Estimated by a model fitted to DFT

- Nb (110) on VN (110): ML-estimated r²SCAN+rVV10 (remark: this method has passed no lab check, and failed one on pairs that react) interface separation energy 4.3 J/m²
- BaWO4 (101) covered by CuAu (001): ML-estimated r²SCAN+rVV10 (remark: this method failed a lab check: work of separation) work of separation per unit area 0.68 J/m²
- TiAl (101) on MoC (10−11): ML-estimated r²SCAN+rVV10 (remark: this method has passed no lab check, and failed one on pairs that react) interface separation energy 3.77 J/m²
- Pm-3m TaIr3(100) on Pna21 ZnCl2(100): ML-estimated r²SCAN+rVV10 (remark: this method failed a lab check: work of separation) work of separation per unit area 1.54 J/m²
- Nb2B3 (010) covered by NiTe2 (0001): ML-estimated r²SCAN+rVV10 work of separation per unit area 2.59 J/m²
- LaCuO3 (01-12) covered by Ir3Si4 (100): ML-estimated r²SCAN+rVV10 work of separation per unit area 5.12 J/m²
- Pm-3n V3Ge(100) on P63/mmc Ti(0001): ML-estimated r²SCAN+rVV10 work of separation per unit area 4.37 J/m²
- TiRu (100) covered by NiGe (101): ML-estimated r²SCAN+rVV10 work of separation per unit area 4.29 J/m²
- SnSe (100) (Pnma) covered by Al (100): ML-estimated r²SCAN+rVV10 (remark: this method failed a lab check: work of separation) work of separation per unit area 0.57 J/m²
- Nb3Si2 (110) covered by Hf (0001): ML-estimated r²SCAN+rVV10 work of separation per unit area 4.23 J/m²
- Pnnm PtO2(100) on I4/mmm Rb2CaH4(001): ML-estimated r²SCAN+rVV10 work of separation per unit area 0.52 J/m²
- Ag (111) covered by FeAl6 (001): ML-estimated r²SCAN+rVV10 work of separation per unit area 2.17 J/m²
- Al (110) covered by SrGa4 (103): ML-estimated r²SCAN+rVV10 work of separation per unit area 1.34 J/m²
- Ir3Si4 (100) covered by Pd7Se2 (001): ML-estimated r²SCAN+rVV10 work of separation per unit area 3.72 J/m²
- CuSbS2 (001) covered by ZnO (10-10): ML-estimated r²SCAN+rVV10 work of separation per unit area 0.71 J/m²
- SrPd5 (10-10) covered by Pd3Te2 (021): ML-estimated r²SCAN+rVV10 work of separation per unit area 2.48 J/m²
- hexagonal CdSe (10-10) covered by Na2Se (111): ML-estimated r²SCAN+rVV10 work of separation per unit area 0.41 J/m²
- Rb2PtC2 (10-10) covered by HfB12 (100): ML-estimated r²SCAN+rVV10 (remark: this method failed a lab check: work of separation) work of separation per unit area 0.72 J/m²
- ZrTe5 (010) covered by CoPt (101): ML-estimated r²SCAN+rVV10 work of separation per unit area 0.94 J/m²
- hexagonal MoS2 (0001) covered by NbC (100): ML-estimated r²SCAN+rVV10 (remark: this method failed a lab check: work of separation) work of separation per unit area 0.69 J/m²
- Zr (0001) on SnO2-ended BaSnO3 (001): ML-estimated r²SCAN+rVV10 (remark: this method failed a lab check: a work of adhesion's change between two substrates) interface separation energy 3.78 J/m²
- Au (001) on Ni2Si (101): ML-estimated r²SCAN+rVV10 (remark: this method has passed no lab check, and failed one on pairs that react) interface separation energy 2.96 J/m²
- Fm-3m Ni(100) on C2/m TaTe2(20-1): ML-estimated r²SCAN+rVV10 work of separation per unit area 1.76 J/m²
- CoGa (110) covered by FeRh (100): ML-estimated r²SCAN+rVV10 work of separation per unit area 4 J/m²
- hexagonal NbN (10-10) covered by RhTe (10-11): ML-estimated r²SCAN+rVV10 work of separation per unit area 1.21 J/m²
- GaGeTe (0001) covered by hexagonal CdS (0001)A: ML-estimated r²SCAN+rVV10 work of separation per unit area 0.21 J/m²
- Pnma Ni2Ge(100) on Pnma NiGe(101): ML-estimated r²SCAN+rVV10 work of separation per unit area 2.79 J/m²
- PtCoO2 (0001) covered by NbRu (110): ML-estimated r²SCAN+rVV10 work of separation per unit area 6.74 J/m²
- Pnma Ni2Ge(100) on Fdd2 Au2O3(010): ML-estimated r²SCAN+rVV10 (remark: this method failed a lab check: work of separation) work of separation per unit area 2.61 J/m²
- CaAg (111) covered by Cu3Sn (100): ML-estimated r²SCAN+rVV10 work of separation per unit area 1.81 J/m²
- Rb2PtCl6 (100) covered by NbSb2 (20-1): ML-estimated r²SCAN+rVV10 (remark: this method failed a lab check: work of separation) work of separation per unit area 0.23 J/m²
- Ta3S2 (010) covered by Cu (111): ML-estimated r²SCAN+rVV10 work of separation per unit area 1.05 J/m²